Estimated by a model fitted to DFT

Compound	Symmetry	System	Method	Binding energy of the +2 complex [eV]
CaF2	Fm-3m	Mo-on-Ca substitution directly beside an extra Ni atom between lattice sites	surrogate HSE06	0.14